A fitted model's guesses for real and hypothetical materials (not calculations)

ML-DD-r²SCANH with spin-orbit coupling predicts that orthorhombic Zr3WN6 in Cmc2_1, orthorhombic has an estimated band gap of 2.69 eV.

ML-HSE06 gives monoclinic Gd2Si4CN6 in P2_1/c, monoclinic an estimated band gap of 4.17 eV.

ML-HSE06 predicts that LaBO3 in C2/c has an estimated band gap of 6.68 eV.

ML-HSE06 predicts that orthorhombic Cs4Sn2Zr7 in Fmm2, orthorhombic has an estimated band gap of 0.00 eV.

ML-HSE06 predicts that orthorhombic Zr2GeO6 in Fddd, orthorhombic has an estimated band gap of 5.67 eV.

ML-HSE06 predicts that monoclinic AlRh(PO4)2 in C2/m, monoclinic has an estimated band gap of 3.52 eV.

ML-HSE06 gives monoclinic KMgP2Se5 in P2_1/c, monoclinic an estimated band gap of 2.78 eV.

ML-HSE06 predicts that Sr2ScO4 in I4/mmm has an estimated band gap of 0.00 eV.

ML-HSE06 gives ThOF2 in Pmmn an estimated band gap of 7.15 eV.

ML-HSE06 gives orthorhombic Sb3PS6 in Cmc2_1, orthorhombic an estimated band gap of 2.26 eV.

ML-HSE06 predicts that orthorhombic AgAsY2O6 in Pmc2_1, orthorhombic has an estimated band gap of 3.51 eV.

ML-DD-RSH-CAM with spin-orbit coupling predicts that CaAu2F8 in C2/m has an estimated band gap of 7.54 eV.

ML-HSE06 gives orthorhombic BaCuInS3 in Pmn2_1, orthorhombic an estimated band gap of 1.67 eV.

ML-HSE06 gives InGa7P8 in F-43m an estimated band gap of 2.16 eV.

ML-HSE06 predicts that orthorhombic BaSmAlO4 in P2_12_12_1, orthorhombic (remark: 4f levels left out) has an estimated band gap of 6.01 eV.

ML-HSE06 predicts that NpTe3PbBr6Cl2 in P21/c has an estimated band gap of 1.82 eV.

ML-HSE06 gives YScO3 in Ibca an estimated band gap of 5.61 eV.

ML-HSE06 predicts that Sr8ZrTi7O24 in I4/m has an estimated band gap of 3.54 eV.

ML-HSE06 gives monoclinic CsLa3CI6 in C2/m, monoclinic an estimated band gap of 0.99 eV.

ML-HSEsol predicts that tetragonal Si13Ge3Se13S7 in I-4m2, tetragonal has an estimated band gap of 2.17 eV.

ML-HSE06 gives triclinic K6CuH12 in P-1, triclinic an estimated band gap of 2.07 eV.

ML-DD-RSH-CAM gives rhombohedral ZnLa2Au in R3m, rhombohedral an estimated band gap of 0.22 eV.

ML-HSE06 gives hexagonal MgS2N2 in P6_3/mmc, hexagonal an estimated band gap of 2.75 eV.

ML-HSE06 predicts that monoclinic Ti5SeAs6 in C2/m, monoclinic has an estimated band gap of 0.00 eV.